Estimates, from a fitted model

Columns: ML-estimated modulus of compression [GPa]; ML-estimated mean atomic volume [Å³/atom]; ML-estimated formation enthalpy per atom [eV/atom]
P4132 Pd2W3N = 359, 13.3, -0.16
V₂S₅ = 40.8, 18.3, -0.8
BaAlO₂Br = 52, 21, -3.1
KH₄V₄O₆Cl = 59, 11.1, -1.9
Nb₃.₉Ge₀.₁ = 179, 18.0, -0.06
Nb₂Pd₃Se₈ = 27.8, 23, -0.61
P4/mmm NaEuFe₄As₄ = 56, 17.8, -0.48
Fd3̄m Fe₁.₆₈Ca₀.₃₂SiO₄ = 197, 10.1, -2.4